Task: estimate the ML-DFT-r2SCAN result for Hf4TiZn(100) surface (space group P4/mmm).
Answer: adsorption energy of N by r2SCAN -3.6 eV

Task: estimate the ML model of the study of adsorption in HSE06 (starting from r²SCAN's structures) result for the (001) surface of Pt5Ga6 (space group Immm).
Answer: adsorption energy of S by HSE06 -0.4 eV

Task: estimate the ML-DFT-r2SCAN result for the (100) surface of WFe5Si (space group Amm2).
Answer: adsorption energy of H by r2SCAN -0.8 eV

Q: What does ML-DFT-r2SCAN give for ZrAg3(100) surface (space group Pm-3m)?
A: The adsorption energy of CO by r2SCAN is -2.1 eV.

Q: What does ML-DFT-r2SCAN give for the (11-21) surface of ScSn2 (space group P6222)?
A: The adsorption energy of H by r2SCAN is -0.3 eV.

Task: estimate the ML model of the study of adsorption in HSE06+D4 (starting from r²SCAN's structures) result for Ni5Pt3(11-20) surface (space group P3m1).
Answer: adsorption energy of F by HSE06+D4 -0.6 eV

Task: estimate the ML model of the study of adsorption in HSE06+D4 (starting from r²SCAN+rVV10's structures) result for CaRuO3(10-10) surface (space group P6_3/mmc).
Answer: adsorption energy of HCOO by HSE06+D4 -1.8 eV

Q: What does ML-BEEF-vdW, on RPBE's structures give for Li3Al3As2(301) surface (space group I2_13)?
A: The adsorption energy of H by BEEF-vdW is -0.3 eV.

Q: What does an ML model of the study of adsorption in HSE06+D4 (starting from r²SCAN's structures) give for the (100) surface of Rh3Pd2Si5 (space group P21/c)?
A: The adsorption energy of H2O by HSE06+D4 is -0.7 eV.

Task: estimate the ML-RPBE result for TiP(100) surface (space group Fm-3m).
Answer: adsorption energy of OH by RPBE -0.3 eV

Task: estimate the ML model of the study of adsorption in HSE06 (starting from r²SCAN's structures) result for Ta4InC2(130) surface (space group Cmcm).
Answer: adsorption energy of H by HSE06 -1.2 eV

Q: What does an ML model of the study of adsorption in HSE06 (starting from r²SCAN's structures) give for Ca2Rh3(010) surface (space group Cmce)?
A: The adsorption energy of CO by HSE06 is -2.5 eV.